Machine-learning estimates, not calculations

| compound | method | remark | result |
|---|---|---|---|
| P2$_1$3 PdGa(100) on Fm$\bar{3}$m ZrN(100) | ML-estimated r2SCAN+rVV10 | - | interface separation energy 1.97 J m⁻² |
| I4/mcm TiSb$_2$(101) on I4/mmm In(101) | ML-estimated r2SCAN+rVV10 | - | interface separation energy 1.17 J m⁻² |
| Fm$\bar{3}$m Cs$_2$PbCl$_6$(110) on Pm$\bar{3}$m BaZrO$_3$(110) | ML-estimated r2SCAN+rVV10 | - | interface separation energy 0.84 J m⁻² |
| Pm$\bar{3}$m YPt$_3$(110) on Pnma Ca$_2$SiO$_4$(100) | ML-estimated r2SCAN+rVV10 | this method failed a lab check: work of separation | interface separation energy 1.36 J m⁻² |
| R$\bar{3}$m Sb(0001) on Fm$\bar{3}$m NaI(100) | ML-estimated r2SCAN+rVV10 | this method failed a lab check: work of separation | interface separation energy 0.2 J m⁻² |
| P63/mmc Ti2GaN(0001) on Fm-3m NbN(100) | ML-estimated r2SCAN+rVV10 | - | interface separation energy 3.63 J m⁻² |
| P$\bar{3}$m1 TiTe$_2$(0001) on R$\bar{3}$m PdCoO$_2$(01$\bar{1}$2) | ML-estimated r2SCAN+rVV10 | - | interface separation energy 0.58 J m⁻² |
| Pm$\bar{3}$m TiRe(100) on Fd$\bar{3}$m C(100) | ML-estimated r2SCAN+rVV10 | this method failed a lab check: work of separation | interface separation energy 4.33 J m⁻² |
| Fm-3m CoSi2(111) on Pnma Ca2Si(001) | ML-estimated r2SCAN+rVV10 | this method failed a lab check: work of separation | interface separation energy 1.82 J m⁻² |
| P6$_3$/mmc Mg(10$\bar{1}$1) on P$\bar{3}$m1 TiTe$_2$(0001) | ML-estimated r2SCAN+rVV10 | - | interface separation energy 0.86 J m⁻² |
| P$\bar{6}$m2 NbN(10$\bar{1}$0) on Pnnm CuSe$_2$(101) | ML-estimated r2SCAN+rVV10 | - | interface separation energy 0.46 J m⁻² |
| Cu(001)/AlF$_3$(11$\bar{2}$0) stack | ML-estimated r2SCAN+rVV10 | this method failed a lab check: a work of adhesion's change between two substrates | work of interfacial separation per unit area 0.31 J m⁻² |
| P4/mmm CoPt(101) on P-421m BaS3(101) | ML-estimated r2SCAN+rVV10 | this method failed a lab check: work of separation | interface separation energy 1.4 J m⁻² |
| Fm-3m NaCl(100) on I4/mmm Ba2HfS4(001) | ML-estimated r2SCAN+rVV10 | - | interface separation energy 0.34 J m⁻² |
| Fm$\bar{3}$m Ca(100) on P4/nmm ZrSiS(001) | ML-estimated r2SCAN+rVV10 | - | interface separation energy 1.37 J m⁻² |
| I4/mmm NbPd$_3$(001) on Fm$\bar{3}$m Na$_2$S(111) | ML-estimated r2SCAN+rVV10 | this method failed a lab check: work of separation | interface separation energy 0.87 J m⁻² |
| Pnma Ir$_2$Si(100) on P$\bar{4}$3m Cu$_3$VSe$_4$(100) | ML-estimated r2SCAN+rVV10 | this method failed a lab check: work of separation | interface separation energy 2.01 J m⁻² |
| P6$_3$/mmc Ti$_2$InN(0001) on Fm$\bar{3}$m ThN(100) | ML-estimated r2SCAN+rVV10 | - | interface separation energy 2.39 J m⁻² |
| Pbam Bi$_2$Al$_4$O$_9$(010) on P$\bar{3}$m1 BaMg$_2$Bi$_2$(10$\bar{1}$1) | ML-estimated r2SCAN+rVV10 | - | interface separation energy 0.68 J m⁻² |
| Pnma MoGe$_2$(001) on Fddd RuAl$_2$(111) | ML-estimated r2SCAN+rVV10 | this method failed a lab check: work of separation | interface separation energy 2.98 J m⁻² |
| I4/mcm Co$_2$B(101) on P4/nmm InBi(001) | ML-estimated r2SCAN+rVV10 | - | interface separation energy 1.9 J m⁻² |
| Al(111)/corundum-type In$_2$O$_3$(0001) stack | ML-estimated r2SCAN+rVV10 | this method failed a lab check: a work of adhesion's change between two substrates | work of interfacial separation per unit area 2.53 J m⁻² |
| Pm-3m CuAu3(100) on I41/amd WB(112) | ML-estimated r2SCAN+rVV10 | - | interface separation energy 3.1 J m⁻² |
| Fm$\bar{3}$m YH$_2$(110) on R3c BiAlO$_3$(11$\bar{2}$0) | ML-estimated r2SCAN+rVV10 | this method failed a lab check: work of separation | interface separation energy 2.77 J m⁻² |
| P6/mmm NbB2(10-11) on Fm-3m CoSi2(111) | ML-estimated r2SCAN+rVV10 | - | interface separation energy 2.59 J m⁻² |
| Fm$\bar{3}$m PbTe(110) on Pnma LaFeO$_3$(100) | ML-estimated r2SCAN+rVV10 | - | interface separation energy 0.65 J m⁻² |
| P4$_2$/nmc Nb$_4$O$_5$(100) on R$\bar{3}$c AlF$_3$(10$\bar{1}$4) | ML-estimated r2SCAN+rVV10 | this method failed a lab check: work of separation | interface separation energy 2.34 J m⁻² |
| Cmcm LaRh(010) on Pm-3m YB6(110) | ML-estimated r2SCAN+rVV10 | - | interface separation energy 3.06 J m⁻² |
| Pm$\bar{3}$m ScF$_3$(110) on Fm$\bar{3}$m Rb$_2$S(110) | ML-estimated r2SCAN+rVV10 | - | interface separation energy 1.09 J m⁻² |
| C2 Ni5Ge3(110) on Cmcm TlI(001) | ML-estimated r2SCAN+rVV10 | this method failed a lab check: work of separation | interface separation energy 0.89 J m⁻² |
| Fm$\bar{3}$m Ag(111) on Pbam PbZrO$_3$(011) | ML-estimated r2SCAN+rVV10 | this method failed a lab check: work of separation | interface separation energy 0.66 J m⁻² |
| Pm-3n Nb3Sn(100) on Fm-3m GeTe(100) | ML-estimated r2SCAN+rVV10 | this method failed a lab check: work of separation | interface separation energy 2.41 J m⁻² |